* film of tetragonal titanium hydride (101) on cubic scandium oxide (110): ML-r²SCAN+rVV10 with HSE06 band edges (remark: this method failed a lab check) n-type SBH 1.64 eV
* film of fcc aluminum(111) on hexagonal Ba4Ta2O9(0001): ML-r²SCAN+rVV10 with HSE06 band edges (remark: this method failed a lab check) n-type SBH 4.46 eV
* film of fcc aluminum(111) on tetragonal Sr3Ti2O7(001): ML-r²SCAN+rVV10 with HSE06 band edges (remark: this method failed a lab check) n-type SBH 0.03 eV
* film of hexagonal magnesium(0001) on orthorhombic SrCaSi(100): ML-r²SCAN+rVV10 with HSE06 band edges (remark: this method failed a lab check) n-type SBH 0.41 eV
* film of cubic yttrium dihydride (111) on cubic cadmium selenide (110): ML-r²SCAN+rVV10 with HSE06 band edges (remark: this method failed a lab check) n-type SBH -0.36 eV
* Pnma Co2Si(001) on Pnma GdGaO3(001): ML-r²SCAN+rVV10 with HSE06 band edges (remark: this method failed a lab check; 4f levels left out) n-type SBH 2.36 eV
* I4/mcm CoSn2(101) on C2/m In2Si2O7(010), fit 3: ML-r²SCAN+rVV10 with HSE06 band edges (remark: this method failed a lab check) n-type SBH 1.38 eV
* film of β-W(110) on orthorhombic ruthenium diantimonide (110): ML-r²SCAN+rVV10 with HSE06 band edges (remark: this method failed a lab check) n-type SBH -0.05 eV